Estimates from a network trained on simulations for materials that may not exist (not simulated directly):

formula & functional & remark & electron injection barrier [eV] \\
\hline
film of TbHg(110) [Pm$\bar{3}$m] on Rb$_{2}$Te(111) [Fm$\bar{3}$m] & ML-r²SCAN+rVV10 with HSE06 band edges & this method failed a lab check; 4f levels left out & 0.12 \\